Approximate values from a learned model (not calculations)

[ML-r2SCAN+rVV10 with HSE06 band edges] cubic SnTe(110)/rhombohedral KSmS2(10-14) heterojunction (remark: 4f levels left out): conduction band offset ΔE_c (positive if lower in KSmS2) = -0.85 eV
[ML-r2SCAN+rVV10 with HSE06 band edges] Fm-3m BaF2(110) on Fm-3m NaBr(100), fit 2: conduction band offset ΔE_c (positive if lower in NaBr) = 0.70 eV